Formula; Space group; System; Theory; Remark; Ionization energy [eV]
CdHfSnS4 (101) surface; Imma; -; ML-r2SCAN+rVV10; -; 4.49
DyCrTeO6 (10-10) surface; P-31c; -; ML-r2SCAN+U+rVV10; 4f levels left out; 5.63
N3Se3F3; R-3; (01-12) surface; ML-r2SCAN+rVV10; -; 6.69
Cu2HgSiTe4 (010) surface; Pmn21; -; ML-DFT-r2SCAN; -; 4.77
KBiSe2 (111) surface; Fd-3m; -; ML-r2SCAN+rVV10; -; 3.65
ordered SrTe0.5Se0.5 (10-14) surface; R-3m; -; ML-r2SCAN+rVV10; -; 4.58
SrCa3Hf2Zr6O20 (001) surface; P-1; -; ML-DFT-r2SCAN; -; 5.66
Hf3Sn2S8; C2/m; (100) surface; ML-DFT-r2SCAN; -; 5.25
In8CAs7HS31 (02-1) surface; P1; -; ML-r2SCAN+rVV10; -; 5.91
CuNi4O5 (101) surface; C2/m; -; ML-r2SCAN+U; -; 4.83
Cd3NiO4 (0001) surface; R-3c; -; ML-r2SCAN+rVV10; -; 5.11
Mg4Ga2Se6S; C2; (103) surface; ML-r2SCAN+rVV10; -; 6.16